Surrogate-model predictions for materials that may not exist

Compound; Symmetry; Method; Enthalpy of formation [eV per atom]
Rb4Sn5; C2/m; ML-r2SCAN; -0.3